Output of a DFT surrogate for known or invented materials (not calculations).

Q: What does ML-r2SCAN+rVV10 give for CuPd (110) on top of X2 oxyorthosilicate-structured yttrium orthosilicate (001) (remark: this method failed a lab check)?
A: The min(W$_{sep}$, 2γ_metal) is 1.13 J/m2.

Q: What does ML-r2SCAN+rVV10 give for SbSnO$_3$ [P2$_1$/c] (for T = 300 K)?
A: The heat-capacity-weighted anharmonic phonon linewidth as a percentage of frequency is 2.75.

Task: estimate the ML-r2SCAN shifted to the HSE06 gap result for Cs$_4$Np$_3$Si$_4$O$_{17}$ [C2/m].
Answer: photon energy at which the direct absorption coefficient reaches 1 μm⁻¹ 2.12 eV

Task: estimate the ML-DFT (r2SCAN) result for Sc$_4$FeCoAg$_2$ intermetallic [P3m1].
Answer: real dielectric function ε$_1$(633 nm) -1.6

Q: What does ML-hybrid DFT (HSE06) give for Zn$_2$TeSe(21-30) surface [P3m1] (from the bulk band edges)?
A: The electron affinity χ is 4.10 eV.

Q: What does ML-r2SCAN and r2SCAN+rVV10 give for N6H6AgClO4 [Cmcm]?
A: The optical refractive index is 1.70.

Q: What does ML-DFT (r2SCAN) give for Zr$_4$Sn$_2$PtAu intermetallic [Fm-3m]?
A: The C$_{abs}$/V of a small sphere in water (700–1350 nm) is 5.96 μm²/μm³.

Q: What does ML-DFT (r2SCAN) give for Sc$_6$CuAl$_5$ intermetallic [Cmmm]?
A: The spectral width of the hyperbolic regime is 0.000 eV.

Q: What does ML-r2SCAN with spin–orbit coupling give for C$_{10}$H$_{22}$Cl$_4$N$_2$Ti [P2$_1$/c]?
A: The r²SCAN energy gap with spin-orbit interaction is 2.64 eV.

Q: What does ML-DFT (r2SCAN) give for Mg2ZrSnO6 [R3]?
A: The maximum squared thickness-shear coupling factor is 1.9 %.

Task: estimate the ML-DFT (r2SCAN) result for Ba$_2$Pt$_3$MgGa$_4$ intermetallic [P-4m2].
Answer: ε″ (interband, 1.25 eV) 25.3

Q: What does ML-DFT (r2SCAN) give for Ge$_4$Ti$_4$Ag [I4/mmm]?
A: The reflectance (λ = 550 nm) is 49.9 %.

Task: estimate the ML-DFT (r2SCAN) result for Ta$_2$Al$_3$Co$_2$Ru$_6$Pt [P4/mmm].
Answer: C12 142 GPa

Q: What does ML-r2SCAN+rVV10 give for MgGa$_2$TeS$_3$ [P1]?
A: The vibrational free energy F$_{vib}$ at T = 200 K is 17.7 meV atom⁻¹.

Q: What does ML-DFT (r2SCAN) give for CoNi$_6$Bi intermetallic [P4/nmm]?
A: The ε″ (interband, 2 eV) is 22.5.

Task: estimate the ML-DFT (r2SCAN) result for Ti$_6$Pd$_7$Cu$_{16}$ intermetallic [Fm-3m] (remark: probably metallic, and in good metals electrons carry most of the heat).
Answer: minimum lattice thermal conductivity κ$_{min}$ 1.00 W/mK